A fitted model's guesses for materials that may not exist.

Calculations on a tetragonal AlGaAs2 (112) [zincblende (110)]/anti-Ruddlesden–Popper Ca4Bi2O (001) stack with ML-r2SCAN+rVV10 (remark: this method failed a lab check) yield a work of separation of 0.48 J m-2. Calculations on a hexagonal Mg (0001)/monoclinic Li3TaO4 (001) stack with ML-r2SCAN+rVV10 (remark: this method failed a lab check) yield a work of separation of 0.59 J m-2. Calculations on an orthorhombic HfSi2 (001)/tetragonal MgF2 (100) stack with ML-r2SCAN+rVV10 (remark: this method failed a lab check) yield a work of separation of 0.51 J m-2. Calculations on a hexagonal CuScO2 (10-10)/tetragonal BaWO4 (001) stack with ML-r2SCAN+rVV10 (remark: this method failed a lab check) yield a work of separation of 0.81 J m-2. Calculations on a trigonal TiTe2 (0001)/rock-salt HoS (100) stack with ML-r2SCAN+rVV10 (remark: this method failed a lab check) yield a work of separation of 1.28 J m-2. Calculations on Pm-3m SrTl(111) on Pmmn Ag3Sn(100) with ML-r2SCAN+rVV10 (remark: this method failed a lab check) yield a work of separation of 1.50 J m-2. With ML-r2SCAN+rVV10, we obtain for a cubic ScB12 (111)/rhombohedral KPrS2 (10-14) stack, fit 2 (remark: this method failed a lab check) a work of separation of 1.08 J m-2. Calculations on a rock-salt KF (100)/TeN (110) (Fm-3m) stack, fit 2 with ML-r2SCAN+rVV10 (remark: this method failed a lab check) yield a work of separation of 0.25 J m-2. With ML-r2SCAN+rVV10, we obtain for a cubic Li2S (111)/hexagonal BN (0001) stack (remark: this method failed a lab check) a work of separation of 0.29 J m-2. With ML-r2SCAN+rVV10, we obtain for Cmcm Zr3AlN(010) on P42/mnm MgF2(100) (remark: this method failed a lab check) a work of separation of 1.11 J m-2. With ML-r2SCAN+rVV10, we obtain for a cubic ScSb (100)/δ-NbN (100) stack (remark: this method failed a lab check) a work of separation of 1.23 J m-2. Calculations on Pm-3m CsAu(110) on P-4m2 Si3Ge(110) [diamond structure (100)], fit 2 with ML-r2SCAN+rVV10 (remark: this method failed a lab check) yield a work of separation of 1.09 J m-2.